Machine-learning estimates, not calculations

With ML-r2SCAN+rVV10, we obtain for P4/mmm FePt(100) on I222 Ag2BaSnS4(001) (remark: this method failed a lab check: work of separation) a work of separation of 2.05 J/m². With ML-r2SCAN+rVV10, we obtain for RuO₂(110) on a TaAs₂(201̄) substrate a work of separation of 1.66 J/m². With ML-r2SCAN+rVV10, we obtain for MgMoN₂(101̄2) on a CdSnP₂(100) substrate a work of separation of 1.11 J/m². Calculations on Hf₂S(0001) on a V₂C(010) substrate with ML-r2SCAN+rVV10 yield a work of separation of 4.78 J/m². Calculations on LaRu₂(111) on a TaB₂(0001) substrate with ML-r2SCAN+rVV10 yield a work of separation of 4.29 J/m². Calculations on R-3c Ni3C(11-23) on Pm-3m YbIn(100) with ML-r2SCAN+rVV10 yield a work of separation of 3.04 J/m². With ML-r2SCAN+rVV10, we obtain for hexagonal CdSe(112̄0) on a CuSbS₂(001) substrate a work of separation of 0.27 J/m². Calculations on Im-3m Li(110) on P21/c HfO2(111) with ML-r2SCAN+rVV10 (remark: this method failed a lab check: work of separation) yield a work of separation of 1.22 J/m². Calculations on LaS(100) on a PaN(111) substrate with ML-r2SCAN+rVV10 yield a work of separation of 1.7 J/m². With ML-r2SCAN+rVV10, we obtain for MoSi₂(001) on a CoB(001) substrate a work of separation of 4.44 J/m². With ML-r2SCAN+rVV10, we obtain for C2/m Ni3Sn4(100) on Im-3m V(110) a work of separation of 3.69 J/m². With ML-r2SCAN+rVV10, we obtain for NiSi(111) on a cubic CuI(110) substrate (remark: this method failed a lab check: work of separation) a work of separation of 1.34 J/m². With ML-r2SCAN+rVV10, we obtain for TiC(100) on a Mg₂NF(001) substrate (remark: this method failed a lab check: work of separation) a work of separation of 2.15 J/m². With ML-r2SCAN+rVV10, we obtain for LiOH(001) on a Si(100) substrate a work of separation of 0.2 J/m². Calculations on Cr(100) on a CoSi(100) substrate with ML-r2SCAN+rVV10 yield a work of separation of 3.3 J/m². With ML-r2SCAN+rVV10, we obtain for Ti₂C(100) on a CsCl(100) substrate (remark: this method failed a lab check: work of separation) a work of separation of 0.88 J/m². Calculations on NbAs(001) on a FeAl₆(111) substrate with ML-r2SCAN+rVV10 yield a work of separation of 3.9 J/m². Calculations on Ti₈Se₃(201̄) on an Ir(110) substrate with ML-r2SCAN+rVV10 yield a work of separation of 6.59 J/m². Calculations on SrMg₂N₂(0001) on a ScCl₃(0001) substrate with ML-r2SCAN+rVV10 yield a work of separation of 0.32 J/m². Calculations on VNi₃(112) on a Zr₂Si(101) substrate with ML-r2SCAN+rVV10 yield a work of separation of 4.05 J/m². Calculations on K₂Te(111) on an orthorhombic BaTiO₃(010) substrate with ML-r2SCAN+rVV10 yield a work of separation of 0.25 J/m². Calculations on LaRh₂(100) on a TiSi(110) substrate with ML-r2SCAN+rVV10 yield a work of separation of 3.42 J/m². With ML-r2SCAN+rVV10, we obtain for Fm-3m Pt(100) on P63/mmc BaAgP(10-10) (remark: this method failed a lab check: work of separation) a work of separation of 2.91 J/m². Calculations on NbP(001) on a RhTe(101̄0) substrate with ML-r2SCAN+rVV10 yield a work of separation of 2.67 J/m². Calculations on ScGe₂(021) on an InP(110) substrate with ML-r2SCAN+rVV10 (remark: this method failed a lab check: work of separation) yield a work of separation of 1.15 J/m². Calculations on Nb(110) on an YAlO₃(100) substrate with ML-r2SCAN+rVV10 (remark: this method failed a lab check: work of separation) yield a work of separation of 1.95 J/m². With ML-r2SCAN+rVV10, we obtain for P6/mmm MgB2(0001) on P6/mmm ThIr5(0001) a work of separation of 5.86 J/m². With ML-r2SCAN+rVV10, we obtain for CaAl₄O₇(100) on a TmN(100) substrate a work of separation of 0.92 J/m². With ML-r2SCAN+rVV10, we obtain for FeSe₂(001) on a TiO₂(101) [P4₂/mnm] substrate a work of separation of 0.62 J/m². Calculations on RuAl(110) on a LiNbO₂(0001) substrate with ML-r2SCAN+rVV10 (remark: this method failed a lab check: work of separation) yield a work of separation of 1.04 J/m². With ML-r2SCAN+rVV10, we obtain for Cu₂GeS₃(010) on a SrMoO₄(112) substrate a work of separation of 0.49 J/m². Calculations on Pd(111) on a TaO₂(101) substrate with ML-r2SCAN+rVV10 yield a work of separation of 3.24 J/m².